Estimates for ideal, clean interfaces

formula  theory  remark  result
P4_2/mnm MgH2 (100)/R3c ZnSnO3 (11-20) interface  ML-estimated r2SCAN+rVV10  -  interface separation energy 2.51 J/m²
R-3 Y6WO12 (10-11)/Fm-3m LiBr (110) interface  ML-estimated r2SCAN+rVV10  -  interface separation energy 0.89 J/m²
P6/mmm BaAg5 (10-10)/Pm-3m TbZn (100) interface  ML-estimated r2SCAN+rVV10  -  interface separation energy 2.18 J/m²
Pna2_1 ZnCl2 (010)/I-43m Ca4Al6O13 (100) interface  ML-estimated r2SCAN+rVV10  -  interface separation energy 0.99 J/m²
PdSi (111) (MnP type)/CuZn (110) interface  ML-estimated r2SCAN+rVV10  this method has passed no lab check, and failed one on pairs that react  work of interfacial separation per unit area 2.38 J/m²
P-6m2 ZrTe (10-10)/Cmce CoGe2 (110) interface  ML-estimated r2SCAN+rVV10  -  interface separation energy 1.08 J/m²
Pm-3m RuAl (100)/Pm-3m LuMg (100) interface  ML-estimated r2SCAN+rVV10  -  interface separation energy 4.81 J/m²
Cd(0001) on Nb-ended Nb2AlC(0001) (211 MAX structure)  ML-estimated r2SCAN+rVV10  this method has passed no lab check, and failed one on pairs that react  work of interfacial separation per unit area 3.26 J/m²
P6_3/mmc Hf (10-10)/P-3m1 La2O2S (0001) interface  ML-estimated r2SCAN+rVV10  this method failed a lab check: work of separation  interface separation energy 1.89 J/m²
Fd-3m Bi2Ir2O7 (110)/Pm-3m Ti3AlC (110) interface  ML-estimated r2SCAN+rVV10  -  interface separation energy 5.87 J/m²
F-43m CuBr (100)/Pm-3m KZnF3 (100) interface  ML-estimated r2SCAN+rVV10  -  interface separation energy 0.47 J/m²
P4/nmm InBi(001) on I-42d SiO2(001)  ML-estimated r2SCAN+rVV10  this method failed a lab check: work of separation  interface separation energy 0.96 J/m²
I4/mcm CsN3 (100)/P-3m1 CaI2 (0001) interface  ML-estimated r2SCAN+rVV10  -  interface separation energy 0.18 J/m²
Fm-3m Rh (100)/Fm-3m SrF2 (110) interface  ML-estimated r2SCAN+rVV10  this method failed a lab check: work of separation  interface separation energy 0.59 J/m²
I4/mmm NbGa3 (101)/Fd-3m LaRh2 (100) interface  ML-estimated r2SCAN+rVV10  -  interface separation energy 3.32 J/m²
P-4m2 Si3Ge(112) [diamond structure (110)] on P63/mmc LiO(11-20)  ML-estimated r2SCAN+rVV10  -  interface separation energy 3.42 J/m²
Fm-3m Ir2P(100) on P63/mmc WS2(0001)  ML-estimated r2SCAN+rVV10  this method failed a lab check: work of separation  interface separation energy 1.69 J/m²
Pm-3m UO3 (110)/Fm-3m Rb2O (111) interface  ML-estimated r2SCAN+rVV10  -  interface separation energy 0.77 J/m²
NiGe (111) (MnP type)/Y (0001) interface  ML-estimated r2SCAN+rVV10  this method has passed no lab check, and failed one on pairs that react  work of interfacial separation per unit area 3.14 J/m²
Pm-3m SrHg (110)/Im-3m Mo (110) interface  ML-estimated r2SCAN+rVV10  -  interface separation energy 2.3 J/m²
MgAl2O4 (001) (spinel type)/Zr (0001) interface  ML-estimated r2SCAN+rVV10  this method failed a lab check: a work of adhesion's change between two substrates  work of interfacial separation per unit area 1.39 J/m²
Fm-3m Ag (110)/P2/c ZnWO4 (110) interface  ML-estimated r2SCAN+rVV10  this method failed a lab check: work of separation  interface separation energy 0.87 J/m²
Fm-3m Al (111)/Fd-3m ScNi2 (100) interface  ML-estimated r2SCAN+rVV10  -  interface separation energy 3.71 J/m²
P2/c InNbO4 (110)/Fd-3m C (100) interface  ML-estimated r2SCAN+rVV10  -  interface separation energy 1.44 J/m²
P63/mmc Be(10-10) on P4132 Mo3Al2C(100)  ML-estimated r2SCAN+rVV10  -  interface separation energy 3.72 J/m²
I4/mmm HfH2 (101)/R-3m SrZrN2 (10-14) interface  ML-estimated r2SCAN+rVV10  this method failed a lab check: work of separation  interface separation energy 1.15 J/m²
R32 Ni3S2 (10-11)/P-4m2 Si3Ge (210) [diamond structure (310)] interface  ML-estimated r2SCAN+rVV10  this method failed a lab check: work of separation  interface separation energy 1.46 J/m²
Pnnm NiSb2(101) on P-3m1 SnS2(0001)  ML-estimated r2SCAN+rVV10  this method failed a lab check: work of separation  interface separation energy 0.29 J/m²
Pm-3m SrHg (111)/R-3m B13C2 (0001) interface  ML-estimated r2SCAN+rVV10  -  interface separation energy 2.64 J/m²
P3_121 IrGe4 (10-10)/P4/mbm Mo3B2 (100) interface  ML-estimated r2SCAN+rVV10  -  interface separation energy 3.59 J/m²
P4/mmm FeNi (101)/Pnma PdSi (101) interface  ML-estimated r2SCAN+rVV10  -  interface separation energy 3.35 J/m²
Pnma BaI2 (101)/R-3c TeO3 (11-20) interface  ML-estimated r2SCAN+rVV10  -  interface separation energy 1.03 J/m²